Machine-learning estimates, not calculations

We ran ML-estimated r2SCAN+rVV10 on γ-Ni (111) grown on Pu2C3-type Y$_2$C$_3$ (110) and found that its work of separation W$_{sep}$ is 2.74 J m⁻². We ran ML-estimated r2SCAN+rVV10 on I4/mmm TaNi2(110) on Fm-3m Cu(110) and found that its work of separation W$_{sep}$ is 3.67 J m⁻². When cubic Cu$_3$Au (100) grown on cubic ZrRu (110) is calculated with ML-estimated r2SCAN+rVV10, the work of separation W$_{sep}$ is 4.04 J m⁻². We ran ML-estimated r2SCAN+rVV10 on hexagonal NiSb (10$\bar{1}$0) grown on orthorhombic V$_2$B$_3$ (111) and found that its work of separation W$_{sep}$ is 1.72 J m⁻². We ran ML-estimated r2SCAN+rVV10 on Pm-3m NiAl(110) on Fm-3m Pt(110) and found that its work of separation W$_{sep}$ is 4.63 J m⁻². When F-43m GaAs(110) on Pnma LaLuO3(100) is calculated with ML-estimated r2SCAN+rVV10, the work of separation W$_{sep}$ is 1.45 J m⁻². We ran ML-estimated r2SCAN+rVV10 on hexagonal Ti$_2$GaC (10$\bar{1}$0) grown on body-centered cubic V (110) and found that its work of separation W$_{sep}$ is 3.06 J m⁻². When γ-Li$_3$PO$_4$ (100) grown on wurtzite-stannite Cu$_2$HgSiS$_4$ (110) is calculated with ML-estimated r2SCAN+rVV10, the work of separation W$_{sep}$ is 0.3 J m⁻². When hexagonal MnAs (10$\bar{1}$0) grown on cubic SrTiO$_3$ (100) is calculated with ML-estimated r2SCAN+rVV10 (remark: this method failed a lab check: work of separation), the work of separation W$_{sep}$ is 0.67 J m⁻². We ran ML-estimated r2SCAN+rVV10 on the interface between Ir (001) and C54-type TiSi$_2$ (001) (remark: this method has passed no lab check, and failed one on pairs that react) and found that its work of separation W$_{sep}$ is 5.56 J m⁻². We ran ML-estimated r2SCAN+rVV10 on orthorhombic Ba$_2$ZnAs$_2$ (010) grown on trigonal SrMg$_2$Sb$_2$ (10$\bar{1}$1) and found that its work of separation W$_{sep}$ is 0.69 J m⁻². We ran ML-estimated r2SCAN+rVV10 on Immm V3B4(001) on P63/mmc Mg(10-10) and found that its work of separation W$_{sep}$ is 2.69 J m⁻².